All values below are estimates from a machine-learned model of what the named method would give, not calculations or measurements. Some random noise has been added.

With ML-estimated HSE06, the total association energy (energy released when the vacancy and all dopants come together, all species neutral) for the vacancy-centred Bi2ZnV cluster in Ge is about 4.4 eV.
The ML-estimated HSE06 result for the interstitial detachment energy (cost of moving the added interstitial far from the cluster, all species neutral) of the Nb_i defect trapped by the Ge3V complex in Si is about 2.45 eV.
For the W_i defect trapped by a vacant site bordered by one Se in substitutional positions in Ge, the trapping energy (energy released when the neutral cluster binds one more neutral interstitial) expected from ML-estimated HSE06 is 2.88 eV.
ML-estimated HSE06 puts the trapping energy (energy released when the neutral cluster binds one more neutral interstitial) for Si containing a single B interstitial attached to a single PV defect at 6.7 eV.
For a vacancy next to Nb on the Ge sublattice in germanium, ML-estimated HSE06 gives the pair binding strength (energy by which the neutral pair lies below its separate neutral constituents) as 2.2 eV.
The pair binding strength (energy by which the neutral pair lies below its separate neutral constituents) that ML-estimated HSE06 assigns to the nearest-neighbour pair of vanadium at an interstitial site and a single Ni interstitial in Si is about 1.01 eV.
ML-estimated HSE06 puts the attachment energy (one extra neutral interstitial joining a neutral cluster, positive if bound) for a complex of one vacancy and four Mg on adjoining lattice sites in germanium after capturing the Mo interstitial at about 2.03 eV.
In ML-estimated HSE06, the neutral complex binding energy associated with the nearest-neighbour configuration of an extra B atom between lattice sites and a substitutional Pd atom in silicon is 3.57 eV.
If you need the binding energy (energy released when two neutral defects form a neutral pair) for SiGe containing the Cu-on-Ge substitution and Hf at an interstitial site as nearest neighbours, ML-estimated HSE06 gives about 2.8 eV.
Our ML-estimated HSE06 estimate of the pair dissociation energy (energy needed to split the neutral pair into isolated neutral defects) for Co substituting for Ge with one Ta atom in an interstitial position as its nearest neighbour in Ge (Fd-3m) is 2.49 eV.
Modelling interstitial Co bound to a vacant site bordered by four Zn in substitutional positions in germanium with ML-estimated HSE06, one finds that the interstitial trapping energy (energy before capture minus energy after, neutral charge states throughout) is 1.4 eV.
The defect-pair binding energy obtained with ML-estimated HSE06 for a substitutional Pt atom in the first coordination shell of interstitial Sc in Si (remark: all defects neutral) is about 1.84 eV.
For Ge (Fd-3m) with a substitutional Co atom sitting right next to Ga substituting for Ge, the binding energy (drop in energy from two distant neutral defects to one neutral pair) expected from ML-estimated HSE06 is 0.19 eV.
Next is germanium containing the Mo interstitial attached to a monovacancy with one As substituted in its first shell, where ML-estimated HSE06 puts the attachment energy (one extra neutral interstitial joining a neutral cluster, positive if bound) at about 3.2 eV.
Going by ML-estimated HSE06, the total binding energy (neutral cluster relative to all its separate neutral parts, positive if bound) for a single AsZn2V defect in germanium should be about 3.5 eV.
